According to ML-r²SCAN, calcium yttrium oxide (Ca4Y6O13) (Amm2) has a transverse sound speed of 3.65 km/s.

At the ML-r²SCAN level, the Eu-Ga compound Eu4Ga5 (P63/mmc) shows a transverse sound speed of 2.02 km/s.

According to ML-r²SCAN, yttrium iridium germanide (Y2Ir3Ge5) (Ibam) has a transverse sound speed of 2.31 km/s.

At the ML-r²SCAN level, lanthanum gadolinium tantalum oxide (La2GdTaO7) (Cmcm) shows a transverse sound speed of 3.19 km/s.

At the ML-r²SCAN level, the Ba-Mg-Ga compound BaMg2Ga2 (I4/mmm) shows a transverse sound speed of 2.72 km/s.

At the ML-r²SCAN level, the Ba-Ag-Au-Mg compound BaAgAu2Mg2 (P-3m1) shows a transverse sound speed of 1.68 km/s.

At the ML-r²SCAN level, Sc2NSe (P63/mmc) shows a transverse sound speed of 4.39 km/s.

According to ML-r²SCAN, BaRuIrAs2 (I-4m2) has a transverse sound speed of 2.23 km/s.

According to ML-r²SCAN, Tm3Y3WN8 (R-3m) has a transverse sound speed of 3.90 km/s.

At the ML-r²SCAN level, the Sc-Nb-Al-Mo compound Sc3Nb6AlMo24 (C2/m) shows a transverse sound speed of 3.08 km/s.

According to ML-r²SCAN, the Cr-Ta compound Cr5Ta3 (Cmmm) has a transverse sound speed of 2.74 km/s.

At the ML-r2SCAN+U level, Cu2NbNi3(PO4)6 (P1) shows a transverse sound speed of 3.39 km/s.

According to ML-r²SCAN, the Zr-Fe-Cu-Ni compound Zr4FeCu2Ni (P-3m1) has a transverse sound speed of 2.27 km/s.

At the ML-r²SCAN level, CsGeF6 (P-1) shows a transverse sound speed of 1.32 km/s.

At the ML-r2SCAN+rVV10 level, Na7Ge2Sb5 (P21/m) shows a transverse sound speed of 1.83 km/s.

At the ML-r²SCAN level, silver mercury manganese selenide (AgHgMn4Se8) (F-43m) shows a transverse sound speed of 1.57 km/s.

According to ML-r²SCAN, the Zr-Cu-Al compound Zr6CuAl2 (Fmmm) has a transverse sound speed of 2.75 km/s.

At the ML-r²SCAN level, the V-Ni-Pt compound VNi4Pt4 (I4/mmm) shows a transverse sound speed of 2.56 km/s.

According to ML-r²SCAN, vanadium chromium gallium carbide (V3CrGa2C2) (P3m1) has a transverse sound speed of 4.38 km/s.

According to ML-r²SCAN, ScIn4N5 (Pm) has a transverse sound speed of 2.97 km/s.

At the ML-r²SCAN level, Y3Ga6Ag4Pd3Rh6 (Cmm2) shows a transverse sound speed of 2.34 km/s.

At the ML-r2SCAN+U level, Eu2Co(BO3)2 (P4mm) shows a transverse sound speed of 2.76 km/s.

At the ML-r2SCAN+rVV10 level, Rb3PS4 (Pnma) shows a transverse sound speed of 1.83 km/s.

At the ML-r2SCAN+U level, LiMn2Zn3CuO14 (P-1) shows a transverse sound speed of 2.90 km/s.